Machine-learning estimates, not calculations

{"compound": "hexagonal La2O3", "system": "complex of iodine at an oxygen site and a lanthanum vacancy", "method": "ML-predicted HSE06", "remark": "shallow levels aren't counted", "transition level for 0/-2 relative to the VBM [eV]": 2.11}
{"compound": "monoclinic HfO2", "system": "single F atom replacing O with substitutional Nb on the Hf site as its nearest neighbour", "method": "ML-predicted HSE06", "E_B (neutral) [eV]": 1.45}
{"compound": "Ge", "space_group": "Fd-3m", "system": "Mo_Ge + V_Ge complex in charge state +1, diamond-cubic", "method": "ML-predicted r2SCAN", "migration barrier [eV]": 1.38}
{"compound": "α-Al2O3", "system": "As(i) [0]", "method": "ML-predicted r2SCAN", "kinetic barrier to long-range diffusion [eV]": 1.66}
{"compound": "monoclinic Ga2O3", "system": "Ga at an interstitial site paired with the As_Ga substitutional defect at nearest-neighbour distance", "method": "ML-estimated HSE06", "remark": "shallow levels aren't counted", "transition level above valence band (+1/-1) [eV]": 4.15}
{"compound": "cubic BN", "system": "1NN complex of an extra Cl atom between lattice sites with P occupying one N site", "method": "ML-HSE06", "neutral binding energy [eV]": 0.48}
{"compound": "zinc-blende InP", "system": "vacancy on the indium site beside nitrogen on the phosphorus site", "method": "surrogate HSE06", "remark": "shallow levels aren't counted", "transition level above valence band (+1/0) [eV]": 0.12}
{"compound": "zinc-blende GaAs", "space_group": "F-43m", "system": "Cl_As-Mn_Ga complex", "method": "estimated HSE06", "remark": "shallow levels aren't counted", "0/-1 level, VBM-referenced [eV]": 1.34}
{"compound": "monoclinic ZrO2", "system": "Ge on Zr's site next to interstitial Fe", "method": "ML-HSE06", "remark": "shallow levels aren't counted", "-1/-2 level, VBM-referenced [eV]": 4.35}
{"compound": "CaF2", "system": "substitutional Nb on the Ca sublattice diffusing with a Ca vacancy with charge +1, fluorite-type", "method": "estimated r2SCAN", "hopping barrier for long-range diffusion [eV]": 2.92}
{"compound": "BeO", "space_group": "P63mc", "system": "Ga interstitial in the +1 charge state, wurtzite", "method": "ML-HSE06", "rate-limiting migration barrier [eV]": 0.92}
{"compound": "rutile GeO2", "system": "complex of substitutional Zr on the Ge site and Mn on the Ge sublattice at nearest-neighbour separation", "method": "estimated HSE06", "binding energy (positive if they attract) (Mn_Ge(+1) + Zr_Ge(0) → Mn_Ge–Zr_Ge(+1)) [eV]": 0.26}
{"compound": "wurtzite ZnO", "system": "nearest-neighbour configuration of one Co atom in an interstitial position and Re on the Zn sublattice", "method": "estimated HSE06", "remark": "shallow levels aren't counted", "transition level above valence band (+5/+4) [eV]": 0.36}
{"compound": "periclase (MgO)", "system": "Hf at a Mg site next to a La atom occupying a Mg site", "method": "ML-HSE06", "energy lowering upon pairing, Hf_Mg(0) + La_Mg(+1) + e⁻ → Hf_Mg–La_Mg(0) [eV]": 0.66}
{"compound": "bixbyite Sc2O3", "system": "Al substituting for Sc paired with I at an O site", "method": "estimated HSE06", "remark": "shallow levels aren't counted", "ε(+4/+3) referenced to the valence band edge [eV]": 0}
{"compound": "TiO2", "space_group": "P42/mnm", "system": "mobile interstitial Br with charge +3, rutile", "method": "ML-predicted r2SCAN", "migration barrier [eV]": 1.18}
{"compound": "crystalline InGaZnO4, with Ga and Zn ordered in rows", "system": "single Na atom replacing In in the first coordination shell of one La atom in place of a host Zn atom", "method": "estimated HSE06", "remark": "shallow levels aren't counted", "+1/0 level, VBM-referenced [eV]": 0.42}
{"compound": "In2O3", "system": "mobile interstitial Cr [+4], bixbyite", "method": "estimated HSE06", "migration barrier [eV]": 1.41}
{"compound": "rutile SnO2", "system": "Al replacing a Sn atom paired with Mn at a Sn site", "method": "surrogate HSE06", "binding energy (attraction positive) for Al_Sn(0) + Mn_Sn(+2) → Al_Sn–Mn_Sn(+2) [eV]": 0.63}
{"compound": "low quartz (SiO2)", "system": "iron replacing a silicon atom next to substitutional strontium on the silicon sublattice", "method": "estimated HSE06", "binding energy (positive if they attract) (Fe_Si(+1) + Sr_Si(+1) → Fe_Si–Sr_Si(+2)) [eV]": 1.05}
{"compound": "wurtzite GaN", "space_group": "P63mc", "system": "complex of a Cl atom occupying a N site and Sn in place of one Ga atom", "method": "surrogate HSE06", "remark": "shallow levels aren't counted", "+3/+1 charge-state transition energy above the VBM [eV]": 2.13}
{"compound": "4H-SiC", "space_group": "P63mc", "system": "Na replacing a C atom paired with an O_i interstitial", "method": "ML-estimated HSE06", "stabilization energy of the pair in Na_C(+3) + O_i(0) → Na_C–O_i(+3) [eV]": 2.11}
{"compound": "ZnTe", "space_group": "F-43m", "system": "interstitial S atoms [+1], zinc-blende", "method": "ML-estimated HSE06", "diffusion barrier [eV]": 0.72}
{"compound": "bulk 2H-MoS2", "system": "Mg on Mo's site next to interstitial F", "method": "ML-estimated HSE06", "complex binding energy for total charge -1 [eV]": 0.93}
{"compound": "zinc-blende CdTe", "system": "arsenic substituting for cadmium next to an yttrium atom occupying a cadmium site", "method": "ML-predicted HSE06", "remark": "shallow levels aren't counted", "ε(+2/0) above the valence band maximum [eV]": 0.87}
{"compound": "2H-WSe2", "system": "nearest-neighbour pair of substitutional F on the Se site and a vacancy left by a missing Se atom", "method": "ML-estimated HSE06", "binding energy (positive if they attract) (between neutral defects) [eV]": 0.5}
{"compound": "zinc-blende SiGe", "space_group": "F-43m", "system": "Mn atom at an interstitial site beside P substituting for Ge, an ordered alloy", "method": "ML-predicted HSE06", "remark": "shallow levels aren't counted", "energy of the +2/+1 transition below the conduction band bottom [eV]": 0.69}
{"compound": "diamond", "system": "interstitial Cr immediately neighbouring Sb occupying one C site", "method": "ML-estimated HSE06", "equilibrium binding energy at the valence band's top [eV]": -1.41}
{"compound": "litharge-type SnO", "system": "+3 state of Ti on interstitial sites", "method": "surrogate r2SCAN", "diffusion barrier [eV]": 1.08}
{"compound": "AlAs", "system": "Pd(i) carrying total charge +1, zinc-blende", "method": "ML-predicted r2SCAN", "hopping barrier for long-range diffusion [eV]": 0.36}
{"compound": "silicon", "system": "beryllium substituting for silicon next to an extra, interstitial sodium atom", "method": "ML-estimated HSE06", "binding energy with the Fermi level at mid-gap [eV]": 0.95}
{"compound": "Si2N2O", "space_group": "Cmc21", "system": "interstitial B atoms with charge +1, orthorhombic", "method": "ML-r2SCAN", "rate-limiting migration barrier [eV]": 1.6}